{"formula": "amorphous Hf0.64Te0.22Lu0.14O1.93", "xc": "ML-r2SCAN+rVV10", "remark": "a learned potential made the glass", "mass density [g cm⁻³]": 8.30}
{"formula": "amorphous Al0.76Y0.15La0.09O1.5", "xc": "ML-r2SCAN+rVV10", "remark": "a learned potential made the glass", "mass density [g cm⁻³]": 3.87}